According to ML-r2SCAN+rVV10, monoclinic Ga3In3As2Se6 (space group P2) has a bulk modulus of 39.7 GPa. At the ML-r²SCAN level, GaFe2B (space group Cmcm) shows a bulk modulus of 167 GPa. At the ML-r2SCAN+U level, triclinic AgTlRhMo2O15P3 (space group P-1) shows a bulk modulus of 80 GPa. According to ML-r²SCAN, La2Sc3Ga4 (space group P21/c) has a bulk modulus of 65 GPa. According to ML-r2SCAN+U, Th2SnO6 (space group Fdd2) has a bulk modulus of 158 GPa. At the ML-r²SCAN level, tetragonal Zr3Mo5N3 (zirconium molybdenum nitride) (space group P4/mmm) shows a bulk modulus of 259 GPa. At the ML-r²SCAN level, tetragonal LaIrGe2Rh (space group I4mm) shows a bulk modulus of 140 GPa. According to ML-r²SCAN, U4HfCd (space group F-43m) has a bulk modulus of 104 GPa. At the ML-r2SCAN+rVV10 level, monoclinic SrIn3Pt3RhTi4Fe3 (space group Cm) shows a bulk modulus of 121 GPa. At the ML-r²SCAN level, orthorhombic WZn2ZrK2Se7 (space group Cmcm) shows a bulk modulus of 30.5 GPa. At the ML-r²SCAN level, tetragonal La2Y3Cu7Si6Ag5 (space group I-4m2) shows a bulk modulus of 105 GPa. At the ML-r2SCAN+rVV10 level, IrHfTe (space group P21) shows a bulk modulus of 86 GPa. At the ML-r²SCAN level, tetragonal CaCu2As2 (calcium copper arsenide) (space group I4/mmm) shows a bulk modulus of 81 GPa. According to ML-r²SCAN, triclinic Bi3Sc2As3Se6S6 (space group P1) has a bulk modulus of 22.1 GPa. According to ML-r²SCAN, Sb2O5 (space group Pnma) has a bulk modulus of 140 GPa. At the ML-r2SCAN+rVV10 level, tetragonal ZrY4P4F2 (space group P-42m) shows a bulk modulus of 96 GPa. According to ML-r²SCAN, Zr4Zn5Ga15Ru18 (space group Cmmm) has a bulk modulus of 194 GPa. At the ML-r2SCAN+rVV10 level, orthorhombic Ga2SnTe (gallium tin telluride) (space group Pbcm) shows a bulk modulus of 43.3 GPa. At the ML-r2SCAN+rVV10 level, tetragonal LiBe2AlTe4 (lithium beryllium aluminum telluride) (space group I-4) shows a bulk modulus of 47.7 GPa. At the ML-r²SCAN level, LiCu8 (space group C2/m) shows a bulk modulus of 138 GPa. According to ML-r²SCAN, cubic ordered Mg0.5Zn0.5Ca (space group Fm-3m) has a bulk modulus of 30.6 GPa. According to ML-r2SCAN+rVV10, monoclinic Ca2LaGa10Te3 (calcium lanthanum gallium telluride) (space group Cc) has a bulk modulus of 49.3 GPa. According to ML-r²SCAN, YCo2P2 (space group I4/mmm) has a bulk modulus of 162 GPa. According to ML-r²SCAN, orthorhombic intermetallic Ag3Ni3In2 (space group Pmmm) has a bulk modulus of 127 GPa.